Surrogate-model predictions

monoclinic HfO2, B on Hf's site next to interstitial O | ML-predicted HSE06 | complex binding energy, B_Hf(0) + O_i(0) → B_Hf–O_i(0): 1.45 eV